Estimates, from a fitted model

# ML-estimated elastic constant C11 [GPa]; ML-estimated volume per atom [Å³/atom]; ML-estimated temperature of fusion [kelvin]
TiGa2 | 190, 15.8, 1449
Mg0.99Mn0.01O2H2 | 160, 8.2, 1013
NaDyICl3 | 35, 31, 828
SiS | 130, 22, 1183
Fe₃ZnSb₂O₉ | 270, 11.1, 1582
CsRbCl2 | 37, 36, 895
Ta₅Sb₃ (tantalum antimonide) (I4/mcm, tetragonal) | 230, 19.6, 1992
Pb-Bi compound Pb₀.₄₁Bi₀.₅₉ | 57, 32, 501
CWO | 514, 10.5, 2209
LuB₂CO₂ | 370, 10.7, 2071
La-Y compound La₀.₂₂Y₀.₇₈ | 62, 34, 1440
Mn0.98Co0.01Ca0.01C0.85Bi0.15O3 | 200, 11.0, 1301
In₀.₉₆Se₀.₀₄ (indium selenide) | 51, 27, 428
CuAl₀.₉Cr₀.₁O₂ (copper aluminum chromium oxide) | 300, 10.3, 1872
Mg₀.₀₂Fe₀.₉₈CO₃ | 230, 9.8, 1214